Values estimated by a neural network for materials that may not exist.

| formula | space group | system | theory | remark | result |
|---|---|---|---|---|---|
| bilayer of GaSbH3F3 | - | - | ML-r2SCAN+rVV10 | this method failed a lab check | reversible work of separation per unit interface area 0.28 J m⁻² |
| cesium hafnium oxide (Cs2HfO3) | #62 | 300 K | ML-r2SCAN | - | lattice thermal conductivity without isotope scattering 1.1 W m⁻¹ K⁻¹ |
| Sc6Ge3S14 | #143 | - | ML-r2SCAN | - | effective mass (holes) 4 m_0 |
| Ag2InSbO6 | #69 | strontium on the silver site | ML-HSE06 | further charges may be stable | (0/+1) donor level above the valence band 0.9 eV |